# Surrogate-model predictions for materials that may not exist (not first-principles results)

* Al₄CoFe₆Ni in P3m1, trigonal: ML-r²SCAN C_abs/V of a small sphere in water (400–700 nm) 17 μm²/μm³
* CaGe₂Rh₂Si₄Sr in Cm, monoclinic: ML-r²SCAN C_abs/V of a small sphere in water (400–700 nm) 15 μm²/μm³